Values estimated by a neural network for real and hypothetical materials (not simulated directly):

ML-HSE06 run on CsGeB3O7 in Pna21 finished: electronic permittivity = 2.42
ML-RPBE run on Zr6GaGeRh(021) surface in Cm finished: adsorption energy of CO by RPBE = -2.75 eV